Output of a DFT surrogate for materials that may not exist (not simulated directly).

formula	space group	case	theory	remark	result
NaCu2Se2	I4/mmm	(102) surface	ML-r2SCAN	-	γ_surf 0.31 J/m²
Ga5Sn2As3Se5	No. 25	neutral Se-site vacancy, μ_Se at the Se-rich limit	ML-r2SCAN	-	formation energy 2.18 eV
MgGeP2	No. 122	P-site vacancy	ML-r2SCAN with HSE06 band edges	further charges may be stable	(-/0) thermodynamic transition level above the valence band edge 1.06 eV
Ca2CrFe2MoC4	F-43m	-	ML-r2SCAN	-	K0 130 GPa